Rough figures, taken from calculations and perturbed at random.

The E_seg (bulk → site) for As for Si in plane 4 (site 1, with 4 Si as neighbours) at a contact of amorphous Mo0.33Si0.67 on Si, sample 1, according to approximate HSE06 + SOC, is -0.73 eV.
Note on substitutional Si on the Al, Ga or In site at the In0.5Al0.5As/In0.5Ga0.5As(001) heterointerface (1.44×10¹⁴ atoms/cm²): impurity energy difference (In0.5Al0.5As bulk minus In0.5Ga0.5As bulk) with approximate r2SCAN meta-GGA is 0.12 eV.
The short answer is that the approximate r2SCAN meta-GGA E(solute at interface) − E(solute in bulk Si0.5Ge0.5) for substitutional Te on Ge or Si sites at the Si0.5Ge0.5/Si(110) interface (1.19×10¹⁴ atoms/cm²) (remark: the alloy is an ordered stand-in) is about 0.00 eV.
The approximate HSE06 hybrid DFT number for the metastable (0/+1) defect level above the top of the valence band of the complex formed by Si at the Ga position and H in an interstitial position in gallium phosphide is 0.1 eV.
Next is a vertical MoSTe/HfSeS heterostructure of monolayers (remark: unreliable, as it has next to no gap), where approximate r2SCAN+rVV10 with HSE06 band edges puts the conduction-band edge of MoSTe above that of HfSeS at 1.19 eV.
In the approximate r2SCAN meta-GGA description of substitutional Te on Ge or Si sites at the Si0.5Ge0.5/Si(001) interface (1.69×10¹⁴ atoms/cm²) (remark: the alloy is an ordered stand-in), the E(solute at interface) − E(solute in bulk Si0.5Ge0.5) is -0.15 eV.
